# Predictions of a model fitted to DFT (not calculations)

Chlorine substituting for oxygen in HfSn₃O₈ (hafnium tin oxide) [P2, No. 3] (in the growth that favours it most) was studied in ML-r2SCAN with HSE06 band edges (remark: further charges may be stable), where its energy of defect formation with the Fermi level at the gap centre equals 1.07 eV. Bromine substituting for oxygen in zinc metasilicate (ZnSiO₃) [P2₁2₁2₁, No. 19] was studied in an ML model of the study of a defect (r2SCAN, against HSE06's band edges) (remark: further charges may be stable), where its E_form (mid-gap Fermi level, growth conditions favoring the defect) equals 1.31 eV.